| formula | theory | energy per unit interface area [J/m2] |
|---|---|---|
| cadmium telluride (001) contacted by YCu2 | ML-DFT-r2SCAN | -0.61 |
| 4H-SiC(0001) contacted by titanium monosilicide | ML-DFT-r2SCAN | 2.04 |
| 3C-SiC(110) contacted by yttrium dodecaboride | ML-DFT-r2SCAN | 2.41 |
| 6H-SiC(0001) contacted by Ti3Au | ML-DFT-r2SCAN | 1.23 |
| aluminum nitride (10-10) contacted by BaSi6 | ML-DFT-r2SCAN | 1.20 |
| Re2P on 3C-SiC(110) | ML-DFT-r2SCAN | 2.35 |
| Ga2AsSb(110) contacted by Sn4As3 | ML-DFT-r2SCAN | 0.45 |
| H-terminated diamond(100) contacted by Ni3Sb | ML-DFT-r2SCAN | 1.05 |
| germanium(100) contacted by Ti2AlN | ML-DFT-r2SCAN | -0.28 |
| gallium phosphide (110) contacted by scandium dodecaboride | ML-DFT-r2SCAN | 1.51 |
| In2AsP(110) contacted by Pd5B2 | ML-DFT-r2SCAN | 0.37 |
| MoP on SiGe(001) | ML-DFT-r2SCAN | 1.42 |
| In2AsP(001) contacted by erbium arsenide | ML-DFT-r2SCAN | 0.60 |
| PtSn2 on Ge(110) | ML-DFT-r2SCAN | 0.69 |
| aluminum antimonide (110) contacted by thulium | ML-DFT-r2SCAN | -1.55 |
| α-Ga2O3(0001) contacted by rhodium silicide | ML-DFT-r2SCAN | 0.71 |
| silicon(111) contacted by Be2Fe | ML-DFT-r2SCAN | 1.56 |
| N-terminated diamond(111) contacted by strontium | ML-DFT-r2SCAN | 3.20 |
| indium arsenide (110) contacted by dizirconium silicide | ML-DFT-r2SCAN | 0.24 |
| gallium nitride (0001) contacted by yttrium arsenide | ML-DFT-r2SCAN | 1.43 |
| diamond(111) contacted by vanadium | ML-DFT-r2SCAN | 2.10 |
| gallium nitride (000-1) contacted by gadolinium monosilicide | ML-DFT-r2SCAN | 0.41 |
| aluminum antimonide (001) contacted by LaCu2 | ML-DFT-r2SCAN | -0.80 |
| Ga2AsSb(110) contacted by NbGa3 | ML-DFT-r2SCAN | 1.06 |
| zinc oxide (10-10) contacted by erbium arsenide | ML-DFT-r2SCAN | -1.29 |
| Cd2SeTe(001) contacted by hafnium nitride | ML-DFT-r2SCAN | 0.67 |
| N-terminated diamond(100) contacted by TiCu2Al | ML-DFT-r2SCAN | 1.99 |
| InAlAs2(110) contacted by Cr3Ge | ML-DFT-r2SCAN | 1.77 |
| β-Ga2O3(-201) contacted by Pt5Ga3 | ML-DFT-r2SCAN | 1.09 |
| AlGaN2(0001) contacted by Nb3Os | ML-DFT-r2SCAN | 0.97 |
| aluminum nitride (000-1) contacted by niobium-tin | ML-DFT-r2SCAN | 2.12 |
| Ga2AsP(001) contacted by ErPt2 | ML-DFT-r2SCAN | 0.41 |